arsenic monosulfide (#60), N dopant on a S site, at the chemical potential limit most favorable to the defect by ML-r2SCAN+rVV10 with HSE06 band edges (remark: further charges may be stable) => ΔH<sub>f</sub> (E<sub>F</sub> = E<sub>VBM</sub> + E<sub>g</sub>/2) 2.28 eV
Cu2CdGeTe4 (I-42m), Mo on Cu's site, in the growth that favours it most by ML-r2SCAN+rVV10 with HSE06 band edges (remark: further charges may be stable) => ΔH<sub>f</sub> (E<sub>F</sub> = E<sub>VBM</sub> + E<sub>g</sub>/2) 2.92 eV
radium gadolinium titanium oxide RaGd<sub>4</sub>Ti<sub>8</sub>O<sub>23</sub> (#15), Cl dopant on an O site, at the chemical potential limit most favorable to the defect by ML-r2SCAN with HSE06 band edges (remark: further charges may be stable) => ΔH<sub>f</sub> (E<sub>F</sub> = E<sub>VBM</sub> + E<sub>g</sub>/2) 0.48 eV
HfO<sub>16</sub>P<sub>2</sub>Y<sub>6</sub> (#5), Hf self-interstitial, at the chemical potential limit most favorable to the defect by ML-r2SCAN with HSE06 band edges (remark: further charges may be stable) => ΔH<sub>f</sub> (E<sub>F</sub> = E<sub>VBM</sub> + E<sub>g</sub>/2) 2.77 eV